Surrogate-model predictions

surrogate r²SCAN+rVV10 run on HfRu(100) [Pm-3m] on a RbN3(001) [I4/mcm] substrate (remark: this method failed a lab check: work of separation) finished: work of separation = 2.26 J/m²
surrogate r²SCAN+rVV10 run on Fm-3m Co2FeAl(110) on I-42d CuAlSe2(110) (remark: this method failed a lab check: work of separation) finished: work of separation = 1.69 J/m²